UAg2Ga (Fm-3m) was studied in ML-r²SCAN, where its plasma frequency equals 3.29 eV.
Within ML-r²SCAN, VPtAl2 (P4/mmm) is found to have a plasma frequency of 3.51 eV.
YAl2InCo2Mo4 (P4/mmm, tetragonal) was studied in ML-r²SCAN, where its plasma frequency equals 2.96 eV.
ordered BaAu2In0.5Ga1.5 (P-4m2, tetragonal) was studied in ML-r²SCAN, where its plasma frequency equals 4.34 eV.